Machine-learning estimates, not calculations

Formula, Symmetry, System, Theory, Remark, Result
rutile TiO2, P42/mnm, Se on O's site next to Zn on Ti's site, ML-estimated HSE06, shallow levels aren't counted, +4/+2 level below the conduction band minimum 2.7 eV
monoclinic HfO2, P21/c, Re on Hf's site next to a vacancy of O, ML-predicted HSE06, shallow levels aren't counted, energy of the +2/+1 transition below the conduction band bottom 2.34 eV
B4 ZnO, -, Ti_Zn substitution paired with titanium substituting for zinc, ML-predicted HSE06, shallow levels aren't counted, distance of the +3/+2 level below the conduction band 0.86 eV
HfZrO4, Pc, "Sc at a Hf site paired with W substituting for Hf, an ordered alloy", surrogate HSE06, shallow levels aren't counted, E_C − ε(0/-1) 1.92 eV
wurtzite AlN, -, nearest-neighbor pair of a Co interstitial and substitutional Cd on the Al sublattice, ML-HSE06, shallow levels aren't counted, -1/-2 thermodynamic level below the CBM 0.01 eV
wurtzite GaN, -, Nb_Ga-K_i complex, ML-HSE06, shallow levels aren't counted, charge transition level (+3/+2) below the conduction band minimum 1.59 eV
tetragonal SrTiO3, I4/mcm, P in place of one Sr atom paired with a N interstitial, ML-predicted HSE06, shallow levels aren't counted, transition level below conduction band (+1/0) 1.35 eV
quartz (SiO2), P3221, Be at an interstitial site in the first coordination shell of one N atom in place of a host O atom, ML-estimated HSE06, shallow levels aren't counted, transition level below conduction band (+2/+1) 7.46 eV
2H-WSe2, -, nearest-neighbour configuration of the Cl_Se substitutional defect and Mn at a site normally held by W, ML-predicted HSE06, shallow levels aren't counted, +1/0 transition level relative to the CBM (downward) 1.04 eV
α-Al2O3, -, Mn replacing an Al atom paired with S in place of one O atom, estimated HSE06, shallow levels aren't counted, transition level below conduction band (+1/0) 5.74 eV
CuAu-I ordered InGaAs2, -, "carbon on the gallium site next to a Re_Ga substitution, an ordered alloy", surrogate HSE06, shallow levels aren't counted, E_C − ε(+2/+1) 0.42 eV
bulk hexagonal BN, -, B_N-Sc_B pair, ML-predicted HSE06, shallow levels aren't counted, 0/-1 level below the conduction band minimum 2.24 eV
silicon, -, nearest-neighbor pair of a Fe interstitial and Lu at a Si site, ML-estimated HSE06, shallow levels aren't counted, energy of the +2/+1 transition below the conduction band bottom 1.13 eV
monoclinic ZrO2, P21/c, Mg in place of one Zr atom next to substitutional S on the O sublattice, ML-HSE06, shallow levels aren't counted, ε(+4/+2) measured down from the conduction band edge 3.68 eV